Machine-learning estimates, not calculations

2H-AlN, nearest-neighbor pair of a Cl interstitial and substitutional S on the N sublattice by ML-predicted HSE06 => stabilization energy of the pair in S_N(+1) + Cl_i(0) → S_N–Cl_i(+1) 0.13 eV
β-Ga2O3, Cd on the Ga sublattice and C substituting for Ga on neighbouring sites by ML-predicted HSE06 => energy gain upon C_Ga(+1) + Cd_Ga(0) → C_Ga–Cd_Ga(+1) 1 eV
diamond cubic Si in Fd-3m, complex of Se in place of one Si atom and an extra, interstitial Li atom by ML-estimated HSE06 => binding energy with pair and constituents neutral 0.54 eV
polar orthorhombic HfO2, Al on Hf's site next to Re on Hf's site by ML-HSE06 => E_B (neutral) 3.19 eV
4H-SiC, Bi occupying one C site next to Be occupying one Si site by estimated HSE06 => binding energy (positive if they attract) (Fermi level at the conduction band's bottom) 1.56 eV
theta-Al2O3 in C2/m, Se_O-Si_Al pair by ML-estimated HSE06 => binding energy for Se_O(+1) + Si_Al(+1) → Se_O–Si_Al(+2) -0.53 eV
zinc-blende AlAs, Be on the Al sublattice next to B on the Al sublattice by ML-HSE06 => equilibrium binding energy at the conduction band's bottom -0.06 eV
bixbyite In2O3, nearest-neighbor pair of a Cl_i interstitial and Re substituting for In by estimated HSE06 => binding energy (positive if they attract) (Fermi level at mid-gap) -1.02 eV
baddeleyite (ZrO2), nearest-neighbor pair of a F interstitial and a vacancy on the O site by ML-predicted HSE06 => binding energy at E_F = the conduction band's bottom 0.51 eV
diamond, Ga occupying one C site and the O-on-C substitution side by side by ML-estimated HSE06 => binding energy (positive if they attract) (Fermi level at mid-gap) 3.64 eV
β-Si3N4, Fe at an interstitial site as a nearest neighbour of the H_i defect by ML-HSE06 => defect-pair binding energy for Fe_i(0) + H_i(-1) → Fe_i–H_i(-1) 0.68 eV
wurtzite ZnO in P63mc, complex of the V_Zn defect and substitutional Sb on the Zn site at nearest-neighbour separation by estimated HSE06 => energy gain upon Sb_Zn(+3) + v_Zn(-1) → Sb_Zn–v_Zn(+2) 2.18 eV